About these data: all values are estimated by a machine-learned model of the named method and are neither calculated nor measured. Some random noise has been added.

For the relaxed work of separation (cost per unit area of detaching the film, with the impurity on the more favourable face) for Nb(110) on LiYF4(101) with H at a coverage of 0.83 ML where the two meet (remark: not checked against measurements), the ML-estimated r²SCAN value is 0.21 J m-2.
For Ba(110) on Ta2C(01-11) with Al at 7.9 atoms per nm² where the two meet (remark: not checked against measurements), we find the ML-estimated r²SCAN work of separation after relaxation to be about 1.8 J m-2.
The separation energy per unit area (after relaxation, impurity kept on the side that minimizes the energy) that ML-estimated r²SCAN assigns to Bi(0001)/Sc2O3(110) with N at a dose of 2.9e14 cm^-2 between film and substrate (remark: not checked against measurements) is 0.1 J m-2.
The ML-estimated r²SCAN result for the relaxed adhesion energy (work per area to split the interface, minimized over which surface keeps the impurity) of the Nb(110)-on-TiO2-ended BaTiO3(001) interface carrying B at 0.42 monolayer coverage (remark: not checked against measurements) is about 2.4 J m-2.
ML-estimated r²SCAN puts the relaxed separation energy per unit area for a film of Au(001) on NaCl(001) with Cr impurities at 1.2e15 cm⁻² at the interface (remark: not checked against measurements) at about 0.4 J m-2.
The relaxed interfacial work of separation obtained with ML-estimated r²SCAN for Y(0001) bonded to HfC(001) with 9.3 atoms of Zr per square nanometre in between (remark: not checked against measurements) is about 2.4 J m-2.
If you need the separation energy per unit area (after relaxation, impurity kept on the side that minimizes the energy) for Ag(111) bonded to B-ended TaB2(0001) with Cl impurities at 3.5e14 cm⁻² in between (remark: this method has passed no lab check, and failed one on pairs that react), ML-estimated r²SCAN+rVV10 gives about 1.1 J m-2.
The entry for a film of Al(001) on MgO(001) with Mg at a dose of 1.1e15 cm^-2 at the interface (remark: this method failed a lab check: a work of adhesion's change between two substrates) records the ML-estimated r²SCAN+rVV10 impurity-modified work of separation as 0.59 J m-2.
The ML-estimated r²SCAN+rVV10 value of the relaxed work of separation (cost per unit area of detaching the film, with the impurity on the more favourable face) for Ca(111) in contact with C-ended WC(0001) across an interface containing F at a dose of 5.3e14 cm^-2 (remark: this method has passed no lab check, and failed one on pairs that react) is about 3.7 J m-2.
At the ML-estimated r²SCAN level, the work of separation after relaxation for a film of Zr(0001) on Hf-ended HfB2(0001) with N at 0.86 monolayer coverage at the interface (remark: not checked against measurements) is 4.4 J m-2.
In the ML-estimated r²SCAN description of Pd(111) bonded to SrSnO3(001) with O at a coverage of 0.50 ML in between (remark: not checked against measurements), the work of separation is 0.8 J m-2.
According to ML-estimated r²SCAN+rVV10, the work of separation for Ta(110) on YOF(0001) with Mg at 1/2 monolayer coverage between them (remark: this method failed a lab check: a work of adhesion's change between two substrates) equals 0.8 J m-2.
At the ML-estimated r²SCAN level, the work of adhesion (energy per area to part the interface into relaxed surfaces, leaving the impurity where the energy is lower) for the Pb(111)/RuB2(110) junction incorporating F at an areal density of 8.2 nm^-2 (remark: not checked against measurements) is 0.2 J m-2.
